A fitted model's guesses for materials that may not exist (not simulated directly):

## PdTa4O5 [R-3m, No. 166]
ML-PBEsol results
estimated bandgap energy: 0.00 eV

## YIr12Fe21Zn2 (10-11) surface [R-3, No. 148]
ML-RPBE results
*OH adsorption energy ΔE from RPBE: -0.79 eV

## Mn3Co2PtRh6 [C2, No. 5]
ML-LDA results
modulus of elasticity in shear: 129 GPa

## YWN3 [C2/c, No. 15], hydrogen interstitial
ML-r2SCAN with HSE06 band edges results
remark: further charges may be stable
charge-state transition level (+1/0) referenced to the VBM: 2.72 eV

## CdPa2O6 (130) surface [Immm, No. 71], from the bulk band edges
ML-r²SCAN results
ionization energy: 6.66 eV

## Fr2Cs2H2ClF [P3m1, No. 156]
ML-r2SCAN+rVV10 results
conduction-band effective mass: 0.51 m_e

## a-Si26.4Ti4.1Al3.4O66.1
ML-HSE06 results
remark: a learned potential made the glass
estimated energy gap including band tails: 4.81 eV

## IrO2 on Si(110), with segregated B
ML-r²SCAN results
interface energy: -5.34 J m-2

## monolayer WSSe (Se side down) on Ti2CCl2
ML-r2SCAN+rVV10 results
Wad (unrelaxed): 0.29 J m-2

## junction between AgNbO3 and SrTiO3, (001) orientation, at the in-plane lattice constant of PbHfO3
an ML model of a dielectric-dependent hybrid + SOC results
remark: this method failed a lab check
valence band offset (AgNbO3 relative to SrTiO3): 0.40 eV

## cubic ZnSe(110) covered by hexagonal Pt2B(0001)
ML-r2SCAN+rVV10 results
remark: this method failed a lab check
work per unit area to separate the interface into two free surfaces: 1.48 J m-2

## Na15Li5V16Ir24N8 [Amm2], (115) surface
ML-r²SCAN results
r²SCAN ΔE_ads(F): -2.12 eV